Sn0.75Ge0.12In0.09Si0.04O1.955 glass
functional: ML-r2SCAN with HSE06's shift
remark: a learned potential made the glass; this method failed a lab check
predicted Tauc gap energy E_T: 2.38 eV

OsSi2 in Cmce, interstitial Zn
functional: an ML model of the study of a defect (r2SCAN, against HSE06's band edges)
remark: further charges may be stable
E_f(defect) at E_F = (E_V + E_C)/2 for the most favorable chemical potentials: 3.29 eV

tetragonal Fe4Ru3Pt4 in I4/mcm, no. 140
functional: an ML model of the bands' velocities (r2SCAN, with PBEsol's spin-orbit correction)
r2SCAN plasma frequency: 3.29 eV

amorphous As37Te6S57
functional: ML-r2SCAN+D3
remark: a learned potential made the glass
predicted electronic band gap ignoring tail states: 1.91 eV

Cr(110) on Pd-ended PdCoO2(0001) (delafossite structure)
functional: ML-r2SCAN+rVV10
remark: this method failed a lab check
separation work: 5.32 J/m²

SiMgOxNy glass (Si:Mg = 88:12, O:N = 62:38)
functional: ML-r2SCAN+rVV10
remark: a learned potential made the glass
formation energy: -2.16 eV/atom

RbBe2BSe4 in Pmn21
functional: an ML model of a calculation of effective masses (r2SCAN on HSE06's structure, without spin-orbit coupling)
mean hole effective mass m_h*: 0.77 m₀

rhombohedral NaZn4P3 in R-3m, no. 166
functional: ML-r²SCAN
E_form: -0.38 eV/atom

tetragonal AgGaSe2 in I-42d, no. 122
functional: ML-r²SCAN
isotopically pure average lattice thermal conductivity at room temperature (r2SCAN, BTE): 0.76 W m⁻¹ K⁻¹

orthorhombic Sr2Ir2Mg in Immm, no. 71
functional: ML-r²SCAN
room-temperature resistivity: 17.9 uOhm cm

orthorhombic GeAsSe in Pnna, no. 52, substitutional nitrogen impurity at the selenium site
functional: ML-r2SCAN+rVV10 with HSE06 band edges
remark: further charges may be stable
(0/−) defect level above the top of the valence band: 0.78 eV

hexagonal U3Au3Sn4 in P-62m, no. 189
functional: ML-r²SCAN
K_0: 83 GPa

Al0.5625Ga0.4375As/Ge on In0.375Al0.625As(001)
functional: ML-HSE06 + SOC
remark: this method failed a lab check
E_v(Al0.5625Ga0.4375As) - E_v(Ge): -0.88 eV

monoclinic Zn8CuNiO10 in P2_1/c, no. 14
functional: ML-TASK
predicted energy gap: 0.84 eV

tetragonal LaMn2PaO8 in I-4m2, no. 119
functional: ML-r2SCAN+U
conduction-band effective mass: 2.9 m₀

P-4m2 HgCdTe2(100) [zincblende (110)] on Pna21 ZnSiN2(120)
functional: ML-r2SCAN+rVV10 with HSE06 band edges
E_v(HgCdTe2) - E_v(ZnSiN2): 1.71 eV

tetragonal CdZnSe2 in I-42d, no. 122, substitutional indium impurity at the cadmium site
functional: ML-HSE06
remark: further charges may be stable
(+/0) defect level above the top of the valence band: 1.90 eV

NbPd3(112)/TlAlF4(001) interface
functional: ML-r2SCAN+rVV10 with HSE06 band edges
remark: this method failed a lab check
barrier height Φ_Bn: 1.95 eV

Li(110) on W2C(111)
functional: ML-r2SCAN+rVV10
remark: this method failed a lab check
separation work: 2.49 J/m²

Hf0.48Sr0.31Si0.21O1.69 glass
functional: ML-r2SCAN+rVV10
remark: a learned potential made the glass
Young's modulus: 89 GPa

R-3m SnSb2Te4(0001) on R-3m RbYS2(0001)
functional: ML-r2SCAN+rVV10 with HSE06 band edges
E_v(SnSb2Te4) - E_v(RbYS2): -0.14 eV

VH2(111)/CdZnTe2(001) [zincblende (100)] interface
functional: ML-r2SCAN+rVV10 with HSE06 band edges
remark: this method failed a lab check
barrier height Φ_Bn: 0.88 eV

P4/mmm CuAu(101) on P42/mnm SnO2(100)
functional: ML-r2SCAN+rVV10
remark: this method failed a lab check
ideal work of separation (W_sep): 1.16 J/m²

Nb4SiB3 in P63/mmc, (10-11) surface
functional: ML-r2SCAN+rVV10
surface energy: 3.10 J/m²